A fitted model's guesses for materials that may not exist (not simulated directly)

Calculations on Mg3WN4 (magnesium tungsten nitride) [Pmn21] (temperature: 300) with ML-r2SCAN yield a mean lattice thermal conductivity with one isotope of each element at 300 K by the Boltzmann equation in r2SCAN of 42 W/(m K).

With ML-r2SCAN, we obtain for AgAlS2 (silver aluminum sulfide) [Pna21] (evaluated at temperature T = 300 K) an isotopically pure lattice thermal conductivity of 1.0 W/(m K).

With ML-r2SCAN, we obtain for K2Ca2Pb2Mg3Ge4S16 [I-42d] (temperature: 300) a mean lattice thermal conductivity with one isotope of each element at 300 K by the Boltzmann equation in r2SCAN of 0.5 W/(m K).

With ML-r²SCAN+rVV10, we obtain for B25As4P21 [C2] a mean lattice thermal conductivity with one isotope of each element at 300 K by the Boltzmann equation in r2SCAN of 208 W/(m K).

With ML-r2SCAN, we obtain for CaF2 (calcium fluoride) [Pnma] (evaluated at temperature T = 300 K) an isotopically pure lattice thermal conductivity of 2.8 W/(m K).

Calculations on C6H16CdN2O11 [C2/c] with ML-r2SCAN yield a mean lattice thermal conductivity with one isotope of each element at 300 K by the Boltzmann equation in r2SCAN of 1.1 W/(m K).

Calculations on LiBH3 [C2/m] (evaluated at temperature T = 300 K) with ML-r2SCAN yield an isotopically pure lattice thermal conductivity of 4 W/(m K).

Calculations on Na2GaAlTe4 (sodium gallium aluminum telluride) [I-4] with ML-r²SCAN+rVV10 yield a mean lattice thermal conductivity with one isotope of each element at 300 K by the Boltzmann equation in r2SCAN of 0.7 W/(m K).

With ML-r2SCAN, we obtain for CaWO4 (calcium tungsten oxide) [I41/a] a mean lattice thermal conductivity with one isotope of each element at 300 K by the Boltzmann equation in r2SCAN of 3.0 W/(m K).

Calculations on GaFeTeO6 [P42nm] (evaluated at temperature T = 300 K) with ML-r2SCAN yield an isotopically pure lattice thermal conductivity of 19 W/(m K).

Calculations on SrSeO2 [P21/m] with ML-r²SCAN+rVV10 yield a mean lattice thermal conductivity with one isotope of each element at 300 K by the Boltzmann equation in r2SCAN of 3.1 W/(m K).

Calculations on HoSbTe [Pnma] (evaluated at temperature T = 300 K) with ML-r2SCAN yield an isotopically pure lattice thermal conductivity of 4 W/(m K).

With ML-r2SCAN, we obtain for CsZn2InO4 (cesium zinc indium oxide) [R-3m] (temperature: 300) a mean lattice thermal conductivity with one isotope of each element at 300 K by the Boltzmann equation in r2SCAN of 10 W/(m K).

Calculations on BaNi2O3 (barium nickel oxide) [I41/amd] (evaluated at temperature T = 300 K) with ML-r2SCAN yield an isotopically pure lattice thermal conductivity of 4 W/(m K).

With ML-r2SCAN, we obtain for NaV2PS5 [P-4b2] (evaluated at temperature T = 300 K) an isotopically pure lattice thermal conductivity of 1.1 W/(m K).

Calculations on Cu2SiO3 [Imm2] (temperature: 300) with ML-r2SCAN yield a mean lattice thermal conductivity with one isotope of each element at 300 K by the Boltzmann equation in r2SCAN of 4 W/(m K).

Calculations on Sr3BeGeN4 [Pnna] (at 300 K) with ML-r2SCAN yield an isotopically pure lattice thermal conductivity of 4 W/(m K).

Calculations on CoTeS2O2 [Cm] (temperature: 300) with ML-r2SCAN yield a mean lattice thermal conductivity with one isotope of each element at 300 K by the Boltzmann equation in r2SCAN of 2.4 W/(m K).

Calculations on Sr2Bi2O7 [Imma] (at 300 K) with ML-r2SCAN yield an isotopically pure lattice thermal conductivity of 2.4 W/(m K).

With ML-r²SCAN+rVV10, we obtain for Bi4Al2Se9 [P-3c1] (at 300 K) an isotopically pure lattice thermal conductivity of 0.8 W/(m K).

With ML-r2SCAN, we obtain for Mg2BeZn2S5 (magnesium beryllium zinc sulfide) [I-4m2] a mean lattice thermal conductivity with one isotope of each element at 300 K by the Boltzmann equation in r2SCAN of 15 W/(m K).

Calculations on Ba3AlP3 (barium aluminum phosphide) [Pnma] (evaluated at temperature T = 300 K) with ML-r²SCAN+rVV10 yield an isotopically pure lattice thermal conductivity of 1.6 W/(m K).

With ML-r2SCAN, we obtain for Ba2VO4Cl [Pbcm] (at 300 K) an isotopically pure lattice thermal conductivity of 1.4 W/(m K).

Calculations on C7H9N3O [P21/c] (at 300 K) with ML-r²SCAN+U yield an isotopically pure lattice thermal conductivity of 1.7 W/(m K).

Calculations on Ca5AcAlGe2N8 [Pmmn] with ML-r2SCAN yield a mean lattice thermal conductivity with one isotope of each element at 300 K by the Boltzmann equation in r2SCAN of 3.0 W/(m K).

With ML-r2SCAN, we obtain for YNb7O19 [P-6c2] a mean lattice thermal conductivity with one isotope of each element at 300 K by the Boltzmann equation in r2SCAN of 1.7 W/(m K).

With ML-r²SCAN+U, we obtain for Ba2InAlO5 (barium indium aluminum oxide) [Imma] (evaluated at temperature T = 300 K) an isotopically pure lattice thermal conductivity of 2.1 W/(m K).

Calculations on CdAl2S4 (cadmium aluminum sulfide) [Imma] with ML-r²SCAN+rVV10 yield a mean lattice thermal conductivity with one isotope of each element at 300 K by the Boltzmann equation in r2SCAN of 7 W/(m K).

With ML-r2SCAN, we obtain for Ba2InPaO6 [Pm] (at 300 K) an isotopically pure lattice thermal conductivity of 2.5 W/(m K).

Calculations on Ba8HfZr7O24 (barium hafnium zirconium oxide) [I4/mmm] (temperature: 300) with ML-r2SCAN yield a mean lattice thermal conductivity with one isotope of each element at 300 K by the Boltzmann equation in r2SCAN of 4 W/(m K).

With ML-r2SCAN, we obtain for LiHfTiN3 [Imm2] (at 300 K) an isotopically pure lattice thermal conductivity of 9 W/(m K).

With ML-r2SCAN, we obtain for AgCu3F7 (silver copper fluoride) [C2/c] (evaluated at temperature T = 300 K) an isotopically pure lattice thermal conductivity of 1.3 W/(m K).